Estimated by a model fitted to DFT

At the surrogate r²SCAN+rVV10 level, Pm-3m Ni3Si(110) on P63/mmc Be(0001) shows a work of interfacial separation of 4.4 J/m². According to surrogate r²SCAN+rVV10, P-3m1 NiTe<sub>2</sub>(0001) on Fm-3m Au(111) has a work of interfacial separation of 1.16 J/m². At the surrogate r²SCAN+rVV10 level, P6<sub>3</sub>/mmc Ru(10-10) on P4<sub>2</sub>/mmc PtS(110) (remark: this method failed a lab check: work of separation) shows a work of interfacial separation of 3.04 J/m². At the surrogate r²SCAN+rVV10 level, I4/mmm TiH<sub>2</sub>(112) on Pm-3m Ni<sub>3</sub>Si(100) shows a work of interfacial separation of 3.46 J/m². At the surrogate r²SCAN+rVV10 level, P6<sub>3</sub>mc CdBr<sub>2</sub>(0001) [4H polytype] on Fm-3m HfO<sub>2</sub>(111) shows a work of interfacial separation of 0.24 J/m². According to surrogate r²SCAN+rVV10, Fm-3m Yb(100) on P6<sub>3</sub>mc GaN(10-10) (remark: this method failed a lab check: work of separation) has a work of interfacial separation of 1.92 J/m². At the surrogate r²SCAN+rVV10 level, Pm-3m LaPd<sub>3</sub>(100) on P6/mmm TaB<sub>2</sub>(10-11) shows a work of interfacial separation of 3.25 J/m². According to surrogate r²SCAN+rVV10, P6<sub>4</sub>22 TaSi<sub>2</sub>(10-11) on P2/c ScTaO<sub>4</sub>(010) (remark: this method failed a lab check: work of separation) has a work of interfacial separation of 1.17 J/m². At the surrogate r²SCAN+rVV10 level, Cmcm TiSi<sub>2</sub>(021) on Fm-3m Pd(111) shows a work of interfacial separation of 4.33 J/m². At the surrogate r²SCAN+rVV10 level, Fm-3m Pd(111) on R-3m BaSiF<sub>6</sub>(11-20) (remark: this method failed a lab check: work of separation) shows a work of interfacial separation of 0.42 J/m². According to surrogate r²SCAN+rVV10, the cubic Cs2PtCl6(110)/rhombohedral InSe(0001) interface has a work of interfacial separation of 0.16 J/m². At the surrogate r²SCAN+rVV10 level, I41/amd MoB(001) on P3121 Te(10-10) (remark: this method failed a lab check: work of separation) shows a work of interfacial separation of 1.56 J/m². According to surrogate r²SCAN+rVV10, Pm-3m Cu<sub>3</sub>Au(111) on I4<sub>1</sub>/a BaAu<sub>2</sub>O<sub>4</sub>(110) (remark: this method failed a lab check: work of separation) has a work of interfacial separation of 1.63 J/m². At the surrogate r²SCAN+rVV10 level, Nb(110) on N-ended MoN(11−20) (δ-MoN structure) (remark: this method has passed no lab check, and failed one on pairs that react) shows a work of separation (WoS) of 3.98 J/m². According to surrogate r²SCAN+rVV10, P6<sub>3</sub>/mmc Pm(0001) on Cmcm ZrSi<sub>2</sub>(001) has a work of interfacial separation of 2.74 J/m². According to surrogate r²SCAN+rVV10, I41/amd WB(001) on P63/mmc Zr(10-10) has a work of interfacial separation of 4.76 J/m². At the surrogate r²SCAN+rVV10 level, Cmcm CrB(021) on I4/mmm Dy<sub>2</sub>O<sub>2</sub>Te(101) (remark: this method failed a lab check: work of separation) shows a work of interfacial separation of 2.15 J/m². At the surrogate r²SCAN+rVV10 level, Fm-3m RbI(110) on Pnma Ca<sub>2</sub>Si(011) shows a work of interfacial separation of 0.49 J/m². At the surrogate r²SCAN+rVV10 level, Fm-3m DyH<sub>2</sub>(111) on P2<sub>1</sub>/c MoO<sub>2</sub>(010) shows a work of interfacial separation of 2.72 J/m². At the surrogate r²SCAN+rVV10 level, Cmce Ga(001) on P6/mmm SrPd<sub>5</sub>(11-21) shows a work of interfacial separation of 3.07 J/m². At the surrogate r²SCAN+rVV10 level, Fm-3m Ca(110) on F-43m LiZnN(110) (remark: this method failed a lab check: work of separation) shows a work of interfacial separation of 1.47 J/m². At the surrogate r²SCAN+rVV10 level, Fm-3m AcH2(111) on P63/mmc V2GaC(0001) shows a work of interfacial separation of 2.28 J/m². According to surrogate r²SCAN+rVV10, Sr(111) on BaO(110) (rock salt structure) (remark: this method failed a lab check: a work of adhesion's change between two substrates) has a work of separation (WoS) of 0.88 J/m². According to surrogate r²SCAN+rVV10, P4<sub>2</sub>/mnm MgF<sub>2</sub>(110) on F-43m CuI(110) has a work of interfacial separation of 0.18 J/m².